Neural-network predictions for known or invented materials (not calculations)

ML-r²SCAN+U run on CrSnMoO6 in P42nm, at 300 K finished: isochoric heat capacity per unit volume = 2.73 MJ/(m³ K)
ML-r²SCAN+rVV10 run on tetragonal Na2MgBr4 in I4/m, tetragonal, 300 K finished: isochoric heat capacity per unit volume = 1.45 MJ/(m³ K)
ML-r2SCAN run on LiCu2SbSe4 in I-42m, at 300 K finished: isochoric heat capacity per unit volume = 1.67 MJ/(m³ K)
ML-r²SCAN+rVV10 run on Ca2ZnAsSb in P21/m, at 300 K finished: isochoric heat capacity per unit volume = 1.47 MJ/(m³ K)
ML-r²SCAN+rVV10 run on K9Ga2Ni3Bi7 in P-421c, at 300 K finished: isochoric heat capacity per unit volume = 1.24 MJ/(m³ K)
ML-r2SCAN run on rhombohedral Rb2Ti(IO3)6 in R-3, rhombohedral, 300 K finished: isochoric heat capacity per unit volume = 2.02 MJ/(m³ K)
ML-r2SCAN run on orthorhombic K2Bi(IO3)5 in Aem2, orthorhombic, 300 K finished: isochoric heat capacity per unit volume = 2.02 MJ/(m³ K)
ML-r²SCAN+rVV10 run on orthorhombic Ag2BeSnSe4 in Pmn21, orthorhombic, 300 K finished: isochoric heat capacity per unit volume = 1.59 MJ/(m³ K)
ML-r2SCAN run on rhombohedral NaHoS2 in R-3m, rhombohedral, 300 K finished: isochoric heat capacity per unit volume = 1.73 MJ/(m³ K)
ML-r2SCAN run on monoclinic Sr6La3Sb7PAu3 in P21, monoclinic, 300 K finished: isochoric heat capacity per unit volume = 1.30 MJ/(m³ K)
ML-r2SCAN run on rhombohedral CdMgSeO in R3m, rhombohedral, 300 K finished: isochoric heat capacity per unit volume = 1.87 MJ/(m³ K)
ML-r²SCAN+rVV10 run on Ca2AsBr in R-3m, at 300 K finished: isochoric heat capacity per unit volume = 1.41 MJ/(m³ K)